Estimated by a model fitted to DFT

Formula & Symmetry & System & Theory & Remark & Result \\
\hline
bixbyite Y2O3 & - & 1NN complex of a vacancy left by a missing Y atom with the Ga-on-O substitution & surrogate HSE06 & - & binding energy for Ga_O(-1) + v_Y(-3) → Ga_O–v_Y(-4) 0.12 eV \\
SiGe, ordered as zinc blende (the real alloy is random) & - & S on the Si sublattice and As occupying one Si site side by side & ML-HSE06 & shallow levels aren't counted & ε(+2/+1) referenced to the valence band edge 0.37 eV \\
h-BN & P63/mmc & S substituting for N and substitutional La on the B site on neighbouring sites & surrogate HSE06 & - & energy lowering upon pairing, La_B(+2) + S_N(+1) → La_B–S_N(+3) -0.08 eV \\
α-quartz GeO2 & - & C on O's site next to Ti on Ge's site & estimated HSE06 & shallow levels aren't counted & transition level above valence band (0/-1) 3.97 eV \\
alpha-Al2O3 & R-3c & F on O's site next to Fe on Al's site & surrogate HSE06 & shallow levels aren't counted & -1/-2 transition level relative to the CBM (downward) 0.53 eV \\
rock-salt MgO & - & nickel in place of one magnesium atom next to rhenium in place of one magnesium atom & ML-estimated HSE06 & - & stabilization energy of the pair in Ni_Mg(-1) + Re_Mg(0) → Ni_Mg–Re_Mg(-1) 0.75 eV \\
bromellite (BeO) & - & C on O's site next to Ta on Be's site & ML-predicted HSE06 & shallow levels aren't counted & +5/+3 charge-state transition energy above the VBM 0.92 eV \\
monoclinic ZrO2 & P21/c & complex of substitutional Mn on the Zr sublattice and an Y atom occupying a Zr site & ML-predicted HSE06 & - & binding energy (positive if they attract) (Mn_Zr(-1) + Y_Zr(-1) → Mn_Zr–Y_Zr(-2)) -0.02 eV \\
SiC & - & diffusing Zr interstitials [+2], 4H & ML-estimated r2SCAN & - & migration barrier 2.33 eV \\
hexagonal GaN & - & complex of the Re_Ga substitutional defect and the Ti_Ga substitutional defect at nearest-neighbour separation & ML-predicted HSE06 & shallow levels aren't counted & position of the +1/0 level above the VBM 2.56 eV \\
rhombohedral perovskite LaAlO3 & - & 1NN complex of one H atom in an interstitial position with Zn substituting for La & surrogate HSE06 & - & binding energy (positive if they attract) (Zn_La(+1) + H_i(+1) → Zn_La–H_i(+2)) 0.73 eV \\
silicon & - & Ga substitutional adjacent to vanadium at an interstitial site & surrogate HSE06 & shallow levels aren't counted & ε(1+/0) − E$_v$ 0.88 eV \\